crystal & symmetry & method & absorption coefficient at 589 nm from direct transitions [per μm] \\
\hline
Na$_2$Pu(PO$_4$)$_2$ & Cm & ML-r2SCAN shifted to the HSE06 gap & 0 \\